Q: What does ML-r2SCAN give for lanthanum zirconium aluminum nitride (La2ZrAlN) (space group P63mc, No. 186)?
A: The C33 is 160 GPa.

Task: estimate the ML-r2SCAN result for the Ni-Pt-Ga compound Ni2PtGa (space group I4/mmm, No. 139).
Answer: C33 272 GPa